{"compound": "K6ZnO4", "space_group": "P6_3mc, no. 186", "method": "ML-DFT-HSE06", "predicted electronic band gap [eV]": 3.07}
{"compound": "CsTl2I5", "space_group": "Cmcm, no. 63", "method": "ML-DFT-HSE06", "predicted electronic band gap [eV]": 0.80}